Machine-learning estimates for materials that may not exist (not simulated directly).

Sn5AlCaPO9 (P-1), at T = 300 K
functional: ML-r2SCAN
lattice thermal conductivity without isotope scattering: 2.4 W/m·K

SeO3 (R-3), at T = 300 K
functional: ML-r2SCAN
lattice thermal conductivity without isotope scattering: 12 W/m·K

SnVB2O6 (R-3)
functional: ML-r2SCAN
Tr(κL)/3 of the isotopically pure material at 300 K (BTE, r2SCAN functional): 19 W/m·K

ZnBe5Ge3N8 (C2), temperature: 300
functional: ML-r2SCAN
Tr(κL)/3 of the isotopically pure material at 300 K (BTE, r2SCAN functional): 52 W/m·K